compound & symmetry & system & method & remark & result \\
\hline
BaSr$_4$Te$_5$ & I4/mmm & - & ML-r²SCAN and r²SCAN+rVV10 & - & high-frequency dielectric constant 5.36 \\
Pd$_2$Tl & Pnma & (101) surface plane & ML-RPBE & - & E$_{ads}$(H) from RPBE -0.31 eV \\
CoMn$_2$O$_5$ & P$\bar{1}$ & (001) surface plane, from the bulk band edges & ML-DFT-r2SCAN & - & ionization energy 5.79 eV \\
KFeMo$_2$O$_8$ & C2/c & T = 300 K & ML-r²SCAN+U & - & lattice contribution to thermal conductivity in the isotopically pure limit 0.98 W/m-K \\
a-In$_{12}$Ge$_{21}$P$_{67}$ & - & - & ML-r²SCAN+rVV10 & a learned potential made the glass & Young's modulus (Y) 59 GPa \\
largely disordered Cu3Ba on amorphous HfSiO4 with 7 O/nm² between them & - & - & ML-DFT-r2SCAN & a learned potential made the glass & unrelaxed work of separation 2.09 J m-2 \\
Gd$_2$Ag$_2$SeS$_3$ & P6$_3$/mmc & - & ML-r²SCAN and r²SCAN+rVV10 & - & high-frequency dielectric constant 6.96 \\
Sc4CrMnBiAl & P4/mmm & (001) surface & ML-DFT-r2SCAN & - & surface energy σ 1.00 J m-2 \\
amorphous Si80Al11B9 oxide & - & - & ML-r²SCAN+rVV10 & a learned potential made the glass & energy of formation from the elements -2.95 eV per atom \\
Ti$_4$Ir$_5$Cu & Fm$\bar{3}$m & - & ML-DFT-r2SCAN & - & modulus of rigidity 84 GPa \\
a-Ge$_{12}$Se$_{88}$ & - & - & ML-DFT-HSE06 & a learned potential made the glass & predicted E$_g$ excluding tail states 2.31 eV \\
Cs$_4$Mg$_3$F$_{10}$ & Cmce & - & ML-DFT-r2SCAN & - & effective hole mass 19.2 m₀ \\